Surrogate-model predictions

Crystal & Symmetry & System & Method & Remark & Result \\
\hline
InP & F-43m & interstitial Mo, q = 0, zinc-blende & estimated r2SCAN & - & long-range migration barrier 1.12 eV \\
hexagonal La2O3 & - & substitutional Ga on the La site adjacent to the Ge-on-La substitution & ML-estimated HSE06 & - & binding energy of the -3 complex 0.32 eV \\
zinc-blende SiGe & - & S on Ge's site next to Sb on Si's site, an ordered alloy & surrogate HSE06 & - & energy lowering upon pairing, S_Ge(0) + Sb_Si(+1) → S_Ge–Sb_Si(+1) 1.05 eV \\
monoclinic HfO2 & - & Cd on Hf's site next to Se on O's site & ML-estimated HSE06 & shallow levels aren't counted & thermodynamic +4/+2 level above the valence band 1.22 eV \\
GeO2 & P3121 & interstitial Ag [+2], α-quartz & estimated r2SCAN & - & migration barrier 0.23 eV \\
β-Si3N4 & P63/m & Cd_Si-N_i pair & ML-predicted HSE06 & - & charge-conserving binding energy for Cd_Si(-1) + N_i(+1) → Cd_Si–N_i(0) 2.04 eV \\
silicon & - & H_i interstitial beside interstitial Cu & ML-predicted HSE06 & - & neutral complex dissociation energy 1.68 eV \\
zincblende boron nitride & - & iron-for-boron substitution next to interstitial vanadium & ML-predicted hybrid DFT (HSE06) & - & binding energy of the complex (isolated defects minus complex) for neutral pair from neutral constituents 3.24 eV \\
4H-SiC & P63mc & aluminum replacing a silicon atom paired with a manganese atom at an interstitial site & ML-estimated HSE06 & - & energy released by the reaction Al_Si(-1) + Mn_i(+1) → Al_Si–Mn_i(0) 0.88 eV \\
diamond & - & B_C-Co_C complex & surrogate HSE06 & - & charge-conserving binding energy for B_C(-1) + Co_C(+1) → B_C–Co_C(0) 1.72 eV \\
monoclinic ZrO2 & - & complex of niobium on the zirconium site and zinc at a zirconium site & ML-predicted HSE06 & shallow levels aren't counted & charge transition level (+1/0) below the conduction band minimum 4.22 eV \\
zinc-blende GaSb & - & Nb at a site normally held by Ga and the Fe_Ga substitutional defect side by side & ML-estimated HSE06 & - & defect-pair binding energy for Fe_Ga(-1) + Nb_Ga(0) → Fe_Ga–Nb_Ga(-1) 0.03 eV \\
θ-Al2O3 & - & Ge_Al substitution next to a Ge_Al substitution & surrogate HSE06 & - & binding energy (positive if they attract) (Ge_Al(-1) + Ge_Al(-1) → Ge_Al–Ge_Al(-2)) -0.19 eV \\
diamond-cubic Ge & Fd-3m & In atom occupying a Ge site paired with an extra, interstitial Be atom & ML-estimated HSE06 & - & binding energy (positive if they attract) (In_Ge(-1) + Be_i(+2) → In_Ge–Be_i(+1)) 0.86 eV \\
wurtzite GaN & - & 1NN complex of Y occupying one Ga site with K substituting for Ga & ML-estimated HSE06 & - & defect-pair binding energy for K_Ga(0) + Y_Ga(0) → K_Ga–Y_Ga(0) 0.23 eV \\
InGaZnO4 & P2/m & interstitial Co beside a Hf atom occupying a Zn site, an ordered alloy & ML-estimated HSE06 & - & Fermi-level-dependent binding energy at the conduction band's bottom -0.48 eV \\
ZnO & - & interstitial Cu atoms, q = +2, wurtzite & ML-predicted HSE06 & - & migration barrier 0.58 eV \\
Y3Al5O12 & Ia-3d & Ge migration by the interstitial mechanism, garnet, charge -2 & ML-predicted HSE06 & - & migration energy 0.86 eV \\
2H-MoS2 & - & one I atom in place of a host S atom paired with interstitial Cu at nearest-neighbour distance & ML-estimated HSE06 & - & equilibrium binding energy at the conduction band's bottom 0.49 eV \\
bixbyite Sc2O3 & - & one Ti atom in place of a host Sc atom and Cl occupying one O site on neighbouring sites & estimated HSE06 & shallow levels aren't counted & position of the +4/+2 level above the VBM 0.09 eV \\
alpha-quartz SiO2 & - & 1NN complex of one Fe atom in place of a host Si atom with N on the O sublattice & ML-estimated HSE06 & shallow levels aren't counted & +2/+1 thermodynamic level (from VBM) 0.53 eV \\
wurtzite BeO & - & Y on the Be sublattice with the Na_i defect as its nearest neighbour & ML-HSE06 & - & binding energy with the Fermi level at mid-gap -0.57 eV \\
sinoite (Si2N2O) & - & N on O's site next to interstitial Na & ML-predicted HSE06 & - & binding energy (positive if they attract) (N_O(0) + Na_i(+1) → N_O–Na_i(+1)) 0.15 eV \\